{"formula": "LaPd3/AlN(0001) interface", "xc": "ML-r²SCAN with HSE06 band edges", "remark": "this method failed a lab check", "E_c − E_F at the interface [eV]": 2.64}
{"formula": "RhGa on InGaAs2(001)", "xc": "ML-r²SCAN with HSE06 band edges", "remark": "this method failed a lab check", "E_c − E_F at the interface [eV]": 0.00}
{"formula": "Ti3Ir on InAlP2(001)", "xc": "ML-r²SCAN with HSE06 band edges", "remark": "this method failed a lab check", "E_c − E_F at the interface [eV]": 0.99}
{"formula": "PdCoO2 on GaN(000-1)", "xc": "ML-r²SCAN with HSE06 band edges", "remark": "this method failed a lab check", "E_c − E_F at the interface [eV]": 1.49}
{"formula": "HfSi2/CdSe(000-1) interface", "xc": "ML-r²SCAN with HSE06 band edges", "remark": "this method failed a lab check", "E_c − E_F at the interface [eV]": 0.11}
{"formula": "YCu2/InAlAs2(001) interface", "xc": "ML-r²SCAN with HSE06 band edges", "remark": "this method failed a lab check", "E_c − E_F at the interface [eV]": 0.21}
{"formula": "Ta5Si3 on diamond(111)", "xc": "ML-r²SCAN with HSE06 band edges", "remark": "this method failed a lab check", "E_c − E_F at the interface [eV]": 4.23}
{"formula": "Pt2Ga3/c-BN(110) interface", "xc": "ML-r²SCAN with HSE06 band edges", "remark": "this method failed a lab check", "E_c − E_F at the interface [eV]": 2.46}